Machine-learning estimates, not calculations

Hf₃AlN(001)/CaTi₂O₄(001) stack by ML-estimated r2SCAN+rVV10 -> work of separation 2.4 J/m²
NdPt₂(110)/MgTe(11-20) stack by ML-estimated r2SCAN+rVV10 (remark: this method failed a lab check: work of separation) -> work of separation 1.4 J/m²
TaRu(101)/HgIn(01-12) stack by ML-estimated r2SCAN+rVV10 -> work of separation 2.5 J/m²
F-43m GaAs(110) on P4/nmm LaOCl(001) by ML-estimated r2SCAN+rVV10 -> work of separation 0.2 J/m²